formula; space group; system; theory; remark; acceptor level (0/1−) above Ev [eV]
CdGeAs2; I-42d, tetragonal; cobalt-on-germanium substitution; ML-HSE06; further charges may be stable; 0.15
Ba4KAuO6; Cmcm; Ba on Au's site; ML-DD-RSH-CAM; further charges may be stable; 2.13